## K2CdZn2S4 (P-1), (001) surface
ML-r²SCAN+rVV10 results
surface energy: 0.4 J/m²

## Pt4Si3Al(101) surface (I4/mmm)
ML-DFT (r2SCAN) results
surface energy: 1.1 J/m²

## MoRu4Si3(150) surface (Cmcm)
ML-DFT (r2SCAN) results
surface energy: 2.2 J/m²

## Ir3CuOS (I213), (110) surface
ML-r²SCAN+rVV10 results
surface energy: 1.2 J/m²

## RbCu2PaS4 (C2/m), (010) surface
ML-DFT (r2SCAN) results
surface energy: 0.4 J/m²

## Hf2MoAl3 (P63/mmc), (21-30) surface
ML-DFT (r2SCAN) results
surface energy: 2.0 J/m²

## Ti4Pt2O(110) surface (Fd-3m)
ML-DFT (r2SCAN) results
surface energy: 2.2 J/m²

## Fe4CoP3 (I4/mcm), (112) surface
ML-DFT (PBEsol) results
surface energy: 2.2 J/m²